monoclinic Pt3Si(10-1)/cubic ScPtSb(110) was studied in ML-r2SCAN+rVV10, where its smallest cross-interface atomic separation equals 2.51 Å. tetragonal copper dialuminide (211)/rhombohedral CaPdF6(01-12) was studied in ML-r2SCAN+rVV10, where its smallest cross-interface atomic separation equals 1.70 Å. Within ML-r2SCAN+rVV10, hexagonal aluminum nitride (11-20)/monoclinic ScAl3N4(010) [wurtzite (11-20)] is found to have a smallest cross-interface atomic separation of 1.86 Å. cubic titanium carbide (100)/4H silicon carbide (0001)A was studied in ML-r2SCAN+rVV10, where its smallest cross-interface atomic separation equals 1.87 Å. Within ML-r2SCAN+rVV10, tetragonal copper aluminum disulfide (110)/β′-NbRu(110), lattice match 2 is found to have a smallest cross-interface atomic separation of 2.35 Å. Fm-3m GeTe(110) on P63mc AlN(10-10) was studied in ML-r2SCAN+rVV10, where its smallest cross-interface atomic separation equals 1.96 Å. Within ML-r2SCAN+rVV10, fcc thorium(110)/tetragonal Sr4P2O(001) is found to have a smallest cross-interface atomic separation of 3.01 Å. Within ML-r2SCAN+rVV10, Pmc21 ScAlN2(010) [wurtzite (10-10)] on P63/mmc MoSe2(0001), fit 2 is found to have a smallest cross-interface atomic separation of 2.98 Å. Within ML-r2SCAN+rVV10, orthorhombic Zr3AlN(001)/tetragonal zirconia(101), lattice match 2 is found to have a smallest cross-interface atomic separation of 2.04 Å. hexagonal niobium nitride (10-11)/rock-salt magnesium oxide (100) was studied in ML-r2SCAN+rVV10, where its smallest cross-interface atomic separation equals 2.21 Å. Within ML-r2SCAN+rVV10, orthorhombic palladium monosilicide (011)/tetragonal Nb4N5(001) is found to have a smallest cross-interface atomic separation of 1.77 Å. Within ML-r2SCAN+rVV10, fcc copper(111)/orthorhombic calcium titanate (010) is found to have a smallest cross-interface atomic separation of 2.03 Å. Within ML-r2SCAN+rVV10, R-3 Ba2BiSbO6(11-20) on P-6m2 InSe(0001) is found to have a smallest cross-interface atomic separation of 3.02 Å. Within ML-r2SCAN+rVV10, titanium disilicide (001) [Fddd]/orthorhombic platinum tetrafluoride (110) is found to have a smallest cross-interface atomic separation of 1.69 Å. Within ML-r2SCAN+rVV10, CaCu5-type ThIr5(10-10)/cubic aluminum arsenide (110) is found to have a smallest cross-interface atomic separation of 2.37 Å. Within ML-r2SCAN+rVV10, cubic scandium trialuminide (100)/hexagonal tungsten mononitride (0001), lattice match 3 is found to have a smallest cross-interface atomic separation of 2.49 Å.